ML estimates (not calculations).

crystal  space group  case  functional  remark  transition level above valence band (+1/0) [eV]
ZnGa2O4  Fd-3m  gallium interstitial  ML-r2SCAN with HSE06 band edges  further charges may be stable  4.49
C2H6MnO6P2  P-1  oxygen interstitial  ML-HSE06 hybrid DFT  further charges may be stable  0.75